Q: What does ML-r²SCAN+rVV10 with HSE06 band edges give for I-43d Y2C3(100) on P-3m1 SrZn2As2(0001) (remark: this method failed a lab check)?
A: The Schottky barrier height for electrons is 0.50 eV.

Q: What does ML-HSE06 give for amorphous Al<sub>0.53</sub>Si<sub>0.47</sub>O<sub>0.89</sub>N<sub>0.57</sub> (remark: a learned potential made the glass)?
A: The predicted electronic gap counting tail states is 4.28 eV.

Task: estimate the ML-r²SCAN result for tetragonal AuCu<sub>6</sub>Mo (space group No. 123).
Answer: incompressibility 170 GPa

Task: estimate the ML-r²SCAN result for a dilute Ga solute in hexagonal iron (space group No. 194).
Answer: solution energy relative to the elemental solute -0.42 eV

Q: What does ML-r²SCAN give for SiO<sub>2</sub>/HfO<sub>2</sub> (amorphous, oxide dipole layer with Ce/Li = 50/50) (remark: a learned potential made the glass; this method failed a lab check; the HfO2 is largely crystalline)?
A: The threshold voltage shift is -0.726 V.

Task: estimate the ML-HSE06 result for a substitutional iodine impurity at the selenium site in rhombohedral Ca<sub>2</sub>Mg<sub>3</sub>Se<sub>20</sub>Y<sub>10</sub> (space group No. 166) (remark: further charges may be stable).
Answer: (0/-) acceptor level above the valence band 2.74 eV

Q: What does ML-r²SCAN+rVV10 give for Tb6PtBr10 (space group P-1)?
A: The hole effective mass is 1.29 m0.

Q: What does ML-r²SCAN give for CuCo4InSe8 (space group F-43m)?
A: The hole effective mass is 2.99 m0.